Surrogate-model predictions for real and hypothetical materials

ML-r2SCAN+U predicts that PbMnSi₄O₁₀ in P2₁2₁2 has a mean electron effective mass of 0.9 m_e. ML-r2SCAN meta-GGA predicts that a Mo₃Ge/6H-SiC(0001) Schottky junction has an interface energy of 2.1 J/m². ML-r2SCAN+rVV10 predicts that LiSm₂GaO in P4/mmm has a formation energy of -1.6 eV/atom. ML-HSE06 hybrid DFT gives Rb₃Cu₃P₂ in R3̄m a predicted band gap of 2.1 eV. ML-r2SCAN with HSE06's shift gives a-Al–Hf–O–N (30.5 at.% Al, 11.9 at.% Hf, 34 at.% O and 23.6 at.% N) (remark: a learned potential made the glass; this method failed a lab check) a predicted Tauc gap of 4.1 eV. ML-r2SCAN meta-GGA gives K6Pt2Se9 in Cmcm a shear modulus of 10 GPa. ML-HSE06 hybrid DFT predicts that PbGeO₄ in I4₁/a has an electronic permittivity of 5.1. ML-r2SCAN+rVV10 with HSE06 band edges gives Ba vacancy in Ba3Al2P4 in C2/c (in the growth that favours it most) (remark: further charges may be stable) a formation energy with Fermi level in mid gap of 1.3 eV.